Estimates for ideal, clean interfaces

R-3m Bi(0001) on Fm-3m HfC(100) / ML-predicted r2SCAN+rVV10 / work of separation per unit area 0.7 J/m^2
bcc W(110) on TiSb₂(110) / ML-predicted r2SCAN+rVV10 / work of separation per unit area 3.53 J/m^2
P-31m Ta2N(10-10) on P63/mmc Zn(10-10) / ML-predicted r2SCAN+rVV10 / work of separation per unit area 2.82 J/m^2
ErMg(110) on InNbO₄(110) / ML-predicted r2SCAN+rVV10 (remark: this method failed a lab check: work of separation) / work of separation per unit area 3.24 J/m^2
I4/mmm TaNi2(001) on Pmmn Ag3Sn(001) / ML-predicted r2SCAN+rVV10 / work of separation per unit area 3.06 J/m^2
PtSi(011) (MnP structure)–Al₃Sc(111) interface / ML-predicted r2SCAN+rVV10 (remark: this method has passed no lab check, and failed one on pairs that react) / interface separation energy 2.53 J/m^2
GaPO₄(101̄2) on MgWO₄(010) / ML-predicted r2SCAN+rVV10 / work of separation per unit area 1.1 J/m^2
CaIn₂P₂(0001) on NaLuS₂(0001) / ML-predicted r2SCAN+rVV10 / work of separation per unit area 0.47 J/m^2
Hf₂Si(211) on ScNi₂(110) / ML-predicted r2SCAN+rVV10 / work of separation per unit area 4.03 J/m^2
FeSe₂(010) on PbTe(100) / ML-predicted r2SCAN+rVV10 / work of separation per unit area 0.47 J/m^2
Cu₃Al(001) on BaZrN₂(001) / ML-predicted r2SCAN+rVV10 (remark: this method failed a lab check: work of separation) / work of separation per unit area 1.5 J/m^2
CaZrO₃(001) on RbBr(110) / ML-predicted r2SCAN+rVV10 / work of separation per unit area 0.54 J/m^2